formula & space group & case & functional & remark & result \\
\hline
YAu/InP(001) interface & - & - & ML-DFT (r2SCAN) & - & specific interface energy γ$_{i}$ -0.68 J m⁻² \\
LiTaO3 & R3c & La on Li's site, in the growth that favours it most & ML-r2SCAN with HSE06 band edges & further charges may be stable & formation energy (E$_{F}$ = E$_{g}$/2) -1.67 eV \\
Al$_{8}$Fe$_{4}$Zn & I4/mmm & - & ML-DFT (PBEsol) & - & resistivity ρ at 300 K 24.2 μΩ cm \\
AlCr2V3O12 & C2/m & - & ML-HSE06, on the structure from r2SCAN+U & - & optical dielectric constant 5.12 \\
GeNb2O7 & C2/c & neutral O vacancy, O-rich & ML-DFT (r2SCAN) & - & defect formation energy 4.09 eV \\
RuO$_{2}$(100) with a Cu(111) overlayer & - & - & ML-r2SCAN+rVV10 & this method failed a lab check & interfacial work of separation 1.93 J m⁻² \\
Ge$_{4}$O$_{9}$Rb$_{2}$ & P2$_{1}$/c & neutral oxygen-site vacancy, O-rich regime & ML-DFT (r2SCAN) & - & defect formation energy 3.23 eV \\
Ba$_{2}$Hg$_{3}$Se$_{2}$SrTe$_{4}$Zn & I-42m & temperature: 300 & ML-r2SCAN+rVV10 & - & mean κ$_{lat}$ at room temperature with no phonon–isotope scattering (r2SCAN phonon BTE) 0.40 W/m·K \\
VSi$_{2}$/InP(110) interface & - & - & ML-r2SCAN with HSE06 band edges & this method failed a lab check & n-SBH 0.28 eV \\
interface of GaAs with In$_{0.875}$Al$_{0.125}$As$_{0.875}$Sb$_{0.125}$, strained to GaSb (001) & - & - & ML-HSE06 + SOC & this method failed a lab check & valence band step from the second layer to the first layer 0.25 eV \\
La8Bi2Sb3Te13 & R3m & - & ML-r2SCAN+rVV10 & - & G-modulus 20.7 GPa \\
a-SiO$_{2}$/a-HfO$_{2}$ interface with W–B oxide interlayer (cation ratio 75:25) & - & - & ML-DFT (r2SCAN) & a learned potential made the glass; this method failed a lab check; the HfO2 is largely crystalline & shift in threshold voltage -0.209 V \\
RaSc6Zn6C4O19 & C2/c & - & ML-HSE06 with spin-orbit coupling & - & estimated E$_{gap}$ 3.62 eV \\
AuCl$_{6}$HfLi & P2$_{1}$/m & - & ML-DFT (r2SCAN) & - & formation enthalpy -1.72 eV per atom \\
LaRh–amorphous Al$_{2}$O$_{3}$ interface & - & - & ML-DFT (r2SCAN) & a learned potential made the glass & rigid work of separation 2.33 J m⁻² \\
non-crystalline B$_{0.53}$Si$_{0.47}$O$_{0.23}$N & - & - & ML-r2SCAN with HSE06's shift & a learned potential made the glass; this method failed a lab check & estimated optical band gap (Tauc) 4.37 eV \\